Estimated by a model fitted to DFT

surrogate HSE run on cubic Sc2O3 (Ia-3), interstitial C next to interstitial N finished: E_bind ((C(i)-N(i))′ formed from C(i)^{×} + N(i)′, positive = bound) = 1.94 eV
ML-estimated HSE run on m-hafnia, titanium–rhenium defect pair (TiHf–ReHf) finished: E_bind (Fermi level at the conduction band minimum, positive = bound) = -0.71 eV
ML-estimated HSE run on 4H-silicon carbide, vacancy–phosphorus defect pair (VC–PSi) finished: E_bind ((P(Si)-V(C))^{•••} formed from P(Si)^{•} + V(C)^{••}, positive = bound) = -0.62 eV
ML-estimated HSE run on diamond (carbon), complex of the vanadium interstitial and a beryllium substitutional finished: E_bind (Fermi level in the middle of the gap, positive = bound) = 4.39 eV
estimated HSE run on cubic Y2O3 (Ia-3), B on Y's site next to Hf on Y's site finished: E_bind (neutral defects, positive = bound) = 0.62 eV
ML-estimated HSE run on rutile TiO2 (P42/mnm), B on Ti's site next to interstitial Ni finished: E_bind ((B(Ti)-Ni(i))^{×} formed from B(Ti)′ + Ni(i)^{•}, positive = bound) = 0.81 eV
surrogate HSE run on α-gallium nitride, manganese–hafnium defect pair (Mn(i)–Hf(Ga)) (remark: shallow levels aren't counted) finished: transition level ε(+1/+2) measured from the VBM = 1.78 eV
ML-HSE run on HfZrO4 (Pc), Na on Hf's site next to Y on Zr's site, an ordered alloy (remark: shallow levels aren't counted) finished: transition level ε(-2/-1) measured from the VBM = 1.3 eV
estimated r²SCAN run on ZrO2 (P42/nmc), K migration by the interstitial mechanism, tetragonal, charge +1 finished: migration barrier = 1.71 eV
surrogate HSE run on beta-silicon nitride, vacancy–selenium defect pair (VN–SeN) (remark: shallow levels aren't counted) finished: transition level ε(-3/-2) measured from the VBM = 5.6 eV
ML-estimated HSE run on wurtzite beryllium oxide, niobium–boron defect pair (NbBe–BBe) (remark: shallow levels aren't counted) finished: transition level ε(-1/0) measured from the VBM = 7.29 eV
estimated HSE run on ZB gallium arsenide, zinc–tungsten defect pair (ZnGa–WGa) (remark: shallow levels aren't counted) finished: transition level ε(-1/0) measured from the VBM = 1.27 eV
ML-estimated HSE run on wurtzite ZnO (P63mc), interstitial Mn next to interstitial Zn finished: E_bind ((Mn(i)-Zn(i))^{••} formed from Mn(i)^{×} + Zn(i)^{••}, positive = bound) = 0.52 eV
ML-HSE run on rhombohedral LaAlO3 (R-3c), Ba on Al's site next to Ge on Al's site (remark: shallow levels aren't counted) finished: transition level ε(+2/+3) measured down from the CBM = 5.19 eV
ML-HSE run on silicon-I, fluorine–selenium defect pair (F(i)–Se(Si)) finished: E_bind (Fermi level in the middle of the gap, positive = bound) = 1.16 eV
estimated HSE run on bixbyite indium(III) oxide, tungsten–tantalum defect pair (WIn–TaIn) finished: E_bind ((Ta(In)-W(In))^{•••••} formed from Ta(In)^{••} + W(In)^{•••}, positive = bound) = -1.73 eV
estimated HSE run on InGaZnO4 (IGZO) (#10), zinc–nitrogen defect pair (ZnGa–NO), long-range-ordered alloy finished: E_bind ((N(O)-Zn(Ga))′′ formed from N(O)′ + Zn(Ga)′, positive = bound) = -0.71 eV
estimated r²SCAN run on fcc rhodium metal (#225), silver–vacancy pair moving on the rhodium sublattice finished: migration barrier = 1.85 eV
ML-estimated HSE run on monoclinic gallium(III) oxide, titanium–lanthanum defect pair (TiGa–LaGa) (remark: shallow levels aren't counted) finished: transition level ε(+1/+2) measured from the VBM = 0.3 eV
ML-predicted HSE run on zircon-type hafnium silicate (#141), interstitial antimony (Sb(i)) diffusion, singly positive finished: migration barrier = 0.54 eV
surrogate HSE run on diamond-cubic germanium (#227), lithium–zinc defect pair (Li(i)–Zn(Ge)) finished: E_bind (Fermi level at the valence band maximum, positive = bound) = 0.71 eV
ML-HSE run on zinc-blende SiGe (#216), beryllium–antimony defect pair (Be(i)–Sb(Ge)), long-range-ordered alloy finished: E_bind ((Sb(Ge)-Be(i))^{•} formed from Sb(Ge)^{•} + Be(i)^{×}, positive = bound) = 0.25 eV
ML-estimated HSE run on zinc-blende aluminum arsenide, carbon–fluorine defect pair (C(i)–F(As)) (remark: shallow levels aren't counted) finished: transition level ε(-2/-1) measured from the VBM = 1.95 eV
ML-HSE run on ZB indium phosphide, tungsten–selenium defect pair (WIn–SeP) finished: E_bind (neutral defects, positive = bound) = 0.43 eV
estimated r²SCAN run on rhombohedral lithium tantalate (#161), interstitial bromine (Br(i)) diffusion, singly positive finished: migration barrier = 1 eV
ML-estimated HSE run on rutile tin dioxide (#136), iodine–vacancy pair moving on the oxygen sublattice, singly positive finished: migration barrier = 3.36 eV
ML-estimated HSE run on alpha-Al2O3 (R-3c), Li on Al's site next to N on O's site (remark: shallow levels aren't counted) finished: transition level ε(-2/-1) measured from the VBM = 2.58 eV
estimated HSE run on h-boron nitride (#194), strontium–phosphorus defect pair (SrB–PN) (remark: shallow levels aren't counted) finished: transition level ε(-2/-1) measured from the VBM = 5.11 eV
ML-HSE run on ordered zinc-blende InGaAs2 (#115), interstitial tungsten (W(i)) diffusion, net charge +4 finished: migration barrier = 1.6 eV
estimated HSE run on bulk 2H-tungsten diselenide (#194), interstitial hafnium (Hf(i)) diffusion, net charge 0 finished: migration barrier = 1.82 eV
surrogate HSE run on 2H-MoS2 (P63/mmc), Sc on Mo's site next to Ta on Mo's site (remark: shallow levels aren't counted) finished: transition level ε(-3/-2) measured from the VBM = 1.03 eV
surrogate HSE run on wurtzite aluminum nitride (#186), carbon–chlorine defect pair (C(i)–Cl(N)) (remark: shallow levels aren't counted) finished: transition level ε(+2/+4) measured down from the CBM = 4.76 eV